Estimated by a model fitted to DFT

According to estimated r2SCAN+rVV10, MoP (10-10) [P-6m2] on Si (111) [Fd-3m] (remark: this method failed a lab check: work of separation) has a work of separation of 2.3 J m-2.
At the estimated r2SCAN+rVV10 level, Pt (100) [Fm-3m] on NiF2 (110) [P42/mnm] (remark: this method failed a lab check: work of separation) shows a work of separation of 0.8 J m-2.
At the estimated r2SCAN+rVV10 level, HoAs (100) [Fm-3m] on CuAu3 (111) [Pm-3m] shows a work of separation of 1.7 J m-2.
According to estimated r2SCAN+rVV10, In4Sn3O12 (100) [P-1] on Ag2BaGeS4 (110) [I-42m] has a work of separation of 1.4 J m-2.
According to estimated r2SCAN+rVV10, Zr2Si (101) [I4/mcm] on TiAlN2 (001) [P4/mmm] [rock salt (100)] has a work of separation of 2.1 J m-2.
At the estimated r2SCAN+rVV10 level, Pm-3m LaSn3(111) on Pnma TaVO5(010) (remark: this method failed a lab check: work of separation) shows a work of separation of 1 J m-2.
At the estimated r2SCAN+rVV10 level, BN (100) [F-43m] on CaS (100) [Fm-3m] shows a work of separation of 0.8 J m-2.
At the estimated r2SCAN+rVV10 level, MgSe2 (100) [Pa-3] on MgB4 (101) [Pnma] shows a work of separation of 1.9 J m-2.
According to estimated r2SCAN+rVV10, F-43m NdPdBi(110) on P21/c As2Se3(010) has a work of separation of 0.9 J m-2.
At the estimated r2SCAN+rVV10 level, an Ir (001)/NbN (001) stack (remark: this method has passed no lab check, and failed one on pairs that react) shows a work of separation of 4.2 J m-2.
According to estimated r2SCAN+rVV10, P3121 AlAsO4(01-12) on R-3m NaHF2(01-12) has a work of separation of 0.8 J m-2.
According to estimated r2SCAN+rVV10, Mn2Au (001) [I4/mmm] on CaGeN2 (110) [I-42d] (remark: this method failed a lab check: work of separation) has a work of separation of 2.2 J m-2.
According to estimated r2SCAN+rVV10, Sn (110) [I41/amd] on MgPdF6 (0001) [R-3] (remark: this method failed a lab check: work of separation) has a work of separation of 3 J m-2.
At the estimated r2SCAN+rVV10 level, Ta2Te3 (20-1) [C2/m] on RbYS2 (0001) [R-3m] (remark: this method failed a lab check: work of separation) shows a work of separation of 0.3 J m-2.
At the estimated r2SCAN+rVV10 level, Co2FeAl (110) [Fm-3m] on CuGaO2 (01-12) [R-3m] (remark: this method failed a lab check: work of separation) shows a work of separation of 1.7 J m-2.
According to estimated r2SCAN+rVV10, Pa (110) [I4/mmm] on KCuO2 (110) [Cmcm] (remark: this method failed a lab check: work of separation) has a work of separation of 7.3 J m-2.
According to estimated r2SCAN+rVV10, YPt3 (111) [Pm-3m] on NiSi2 (111) [Fm-3m] has a work of separation of 3.2 J m-2.
According to estimated r2SCAN+rVV10, P-6m2 WC(11-20) on Pmmn Ag3Sn(001) has a work of separation of 2.5 J m-2.
At the estimated r2SCAN+rVV10 level, MnPd (110) [P4/mmm] on ZrTe (10-10) [P-6m2] shows a work of separation of 1.4 J m-2.
At the estimated r2SCAN+rVV10 level, AlTi4N3 (0001) [P63/mmc] on LaMg3 (100) [Fm-3m] shows a work of separation of 2.4 J m-2.
At the estimated r2SCAN+rVV10 level, ZrN (100) [Fm-3m] on Ti3AlC (110) [Pm-3m] shows a work of separation of 3.4 J m-2.
At the estimated r2SCAN+rVV10 level, Ta5B6 (010) [Cmmm] on MgPd (111) [Pm-3m] shows a work of separation of 3.8 J m-2.
At the estimated r2SCAN+rVV10 level, Pd (111) [Fm-3m] on Hf5Al3N (10-10) [P63/mcm] shows a work of separation of 4.8 J m-2.
At the estimated r2SCAN+rVV10 level, RuO2 (110) [P42/mnm] on TiB (001) [Pnma] shows a work of separation of 6.4 J m-2.